ML-r²SCAN with HSE06 band edges gives TiN on 3C-SiC(001) (remark: this method failed a lab check) an electron barrier of 0.31 eV.
ML-r²SCAN with HSE06 band edges gives β-Ga₂O₃ (001) covered by MnSi (remark: this method failed a lab check) an electron barrier of 0.44 eV.
ML-r²SCAN with HSE06 band edges gives BeTe (001) covered by TaV₂ (remark: this method failed a lab check) an electron barrier of 1.96 eV.
ML-r²SCAN with HSE06 band edges predicts that NbCr2 on AlGaN2(10-10) (remark: this method failed a lab check) has an electron barrier of 1.57 eV.
ML-r²SCAN with HSE06 band edges gives ScSn2 on 3C-SiC(001) (remark: this method failed a lab check) an electron barrier of 0.24 eV.
ML-r²SCAN with HSE06 band edges gives InGaP₂ (001) covered by MgY (remark: this method failed a lab check) an electron barrier of 0.52 eV.
ML-r²SCAN with HSE06 band edges predicts that ZnS (001) covered by Be₅Au (remark: this method failed a lab check) has an electron barrier of 1.02 eV.
ML-r²SCAN with HSE06 band edges predicts that β-Ga₂O₃ (100) covered by Ti₂Pd₃ (remark: this method failed a lab check) has an electron barrier of 0.24 eV.